Surrogate-model predictions

ML-estimated HSE06 predicts that the Al_Si-V_Si complex in silicon (remark: shallow levels aren't counted) has a E_C − ε(+1/0) of 0.93 eV.
estimated HSE06 gives the H_i-N_i pair in cubic Sc2O3 (remark: shallow levels aren't counted) a 0/-1 thermodynamic level (from VBM) of 3.79 eV.
ML-predicted HSE06 predicts that Sc substituting for Zr beside Ge at a Hf site in Hf0.5Zr0.5O2 in hafnia's polar orthorhombic form, with Hf and Zr in alternate (001) planes has a fixed-charge binding energy for Ge_Hf(+1) + Sc_Zr(0) → Ge_Hf–Sc_Zr(+1) of 0.3 eV.
surrogate HSE06 predicts that Mn on Al's site next to Re on Al's site in wurtzite AlN (remark: shallow levels aren't counted) has a transition level below conduction band (+1/0) of 3.17 eV.
ML-HSE06 gives Fe occupying one In site adjacent to a single F interstitial in bixbyite In2O3 a binding energy for Fe_In(0) + F_i(0) → Fe_In–F_i(0) of 0.29 eV.
surrogate HSE06 predicts that F on O's site next to La on Zn's site in wurtzite ZnO (space group P63mc) (remark: shallow levels aren't counted) has a +2/0 level relative to the VBM of 2.5 eV.
ML-HSE06 predicts that interstitial In diffusion in Ga2O3 (space group C2/m) (β-phase, charge +1) has a long-range migration barrier of 0.81 eV.
ML-predicted HSE06 gives Ag occupying one Zn site and Sc at a site normally held by Zn side by side in zinc-blende ZnS a binding energy (positive if they attract) (Fermi level at the valence band's top) of 0.15 eV.